Neural-network predictions for known or invented materials (not first-principles results).

Calculations on AgAt (F-43m, #216) with ML-r2SCAN+rVV10 yield a bulk modulus of 30.9 GPa. With ML-HSE06 + SOC, we obtain for GaN/In0.1875Al0.375Ga0.4375N, strained to Al0.625Ga0.375N (0001) (remark: this method failed a lab check) an electron barrier from the first layer into the second of -0.16 eV. Calculations on substitutional nitrogen on the sulfur site (NS) in AgBiSCl2 (Cmcm, #63) with ML-r2SCAN with HSE06 band edges (remark: further charges may be stable) yield a transition level above valence band (0/-1) of 0.48 eV. With ML-HSE, we obtain for substitutional barium on the oxygen site (BaO) in Ca4Al2Si2O11 (C2, #5) (remark: further charges may be stable) a transition level above valence band (+1/0) of 4.74 eV. Calculations on Sc4Pd3Zn2 (Cmmm, #65) with ML-r²SCAN yield an energy of formation of -0.69 eV per atom. Calculations on BiTaCl8 (C2/c, #15) with ML-r²SCAN yield a hole mass of 5.7 m_e. With ML-r2SCAN+rVV10 with HSE06 band edges, we obtain for LaScO3(111) [Pnma]/CdZnTe2(100) [P-4m2] [zincblende (110)] a valence offset (film less substrate) of -2.31 eV. Calculations on Ga8Ge8Te3As4S (P1, #1) with ML-r2SCAN+rVV10 yield a hole mass of 0.34 m_e. Calculations on the VTe2/1L-SnO junction with ML-r2SCAN+rVV10 yield a unrelaxed work of separation of 0.23 J/m². Calculations on Ti3Se4(10-10) [P63/m] on a Lu2Ti2O7(110) [Fd-3m] substrate with ML-r2SCAN+rVV10 (remark: this method failed a lab check) yield a work of separation of 1.43 J/m². With ML-r2SCAN with HSE06 band edges, we obtain for the TiB2/Ge(111) metal-semiconductor junction (remark: this method failed a lab check) an electron barrier of 0.62 eV. With ML-r2SCAN+rVV10, we obtain for amorphous Hf57Sc43 oxynitride with 50% N (remark: a learned potential made the glass) a Young's modulus of 156 GPa. With ML-r²SCAN, we obtain for AlLaO4 (C2/m, #12) an electronic permittivity of 3.70. Calculations on LuTa3O6 (P1) with ML-r2SCAN+U yield a shear modulus of 91 GPa. With ML-r²SCAN, we obtain for amorphous Si62Ti38 oxide (remark: a learned potential made the glass) a formation energy of -2.94 eV/atom. With ML-r²SCAN, we obtain for Y2CoInC (P4/mmm) an energy of formation of -0.45 eV per atom.